At the ML-r2SCAN+U level, LaNi$_{11}$O$_{17}$Zn$_{2}$ in I4/mmm, tetragonal shows an opaque-surface solar absorptance α$_{sol}$ of 70.1 %. At the ML-r²SCAN level, PdRhZn$_{3}$ in Cmcm, orthorhombic shows an Im ε$_{inter}$ at ħω = 1.5 eV of 22.6. At the ML-r2SCAN+U level, Cr$_{2}$F$_{19}$Fe$_{2}$Ni$_{2}$Rb$_{3}$ in P2$_{1}$, monoclinic shows a predicted smallest valence-to-conduction band separation at the same k-point of 2.25 eV. At the ML-r2SCAN+rVV10 level, Sr3LaSe4 in Cmmm shows a lowest plasmon energy of 1.4 eV. According to ML-r2SCAN+U, CoO$_{6}$Ra$_{2}$Ta in P2$_{1}$/c, monoclinic has a V/N of 14.0 Å3/atom. According to ML-HSE06, NiPt$_{3}$Ra$_{4}$S$_{8}$ in C2/m, monoclinic has an electronic part of the polarisability (α$_{el}$) of 59.6 Å³ per formula unit. According to ML-r2SCAN+U+rVV10, Al$_{2}$CoLa$_{3}$O$_{9}$ in Cmcm, orthorhombic has a predicted derivative of the smallest direct gap with respect to ln V of -1.87 eV. At the ML-r²SCAN level, AgAu$_{2}$Mg$_{4}$ in R$\bar{3}$m, rhombohedral shows an unscreened Drude plasma energy of 5.86 eV. At the ML-r2SCAN+U level, GeMn$_{8}$O$_{48}$P$_{7}$Rh$_{8}$ in P$\bar{1}$, triclinic shows a C$_{33}$ of 231 GPa. According to ML-r²SCAN, V5Ga3Sn3Mo5 in P-3m1 has an asymptotic Curie temperature of -11 K. According to ML-r2SCAN, of the electrons alone, at long wavelengths, Al$_{2}$Ge$_{2}$O$_{9}$Sr$_{2}$ in P$\bar{1}$, triclinic has a refractive index anisotropy (Δn) of 0.026. At the ML-r2SCAN+rVV10 with HSE06 band edges level, a film of trigonal TiTe$_{2}$(0001) on cubic GaN(110) (remark: this method failed a lab check) shows a Φ$_{Bp}$ of 1.40 eV.